# Output of a DFT surrogate for known or invented materials (not simulated directly)

With ML-DD-r2SCANH with spin-orbit coupling, we obtain for Sr<sub>2</sub>ZnCrO<sub>6</sub> (space group Fm-3m) an estimated band gap of 1.72 eV.
With ML-r2SCAN, quasi-harmonic to first order, we obtain for Ga<sub>2</sub>SiGe<sub>6</sub>Pd<sub>3</sub>Rh<sub>6</sub> (space group P2/m) a mean linear thermal expansion at 300 K by r2SCAN of 10.7 10⁻⁶/K.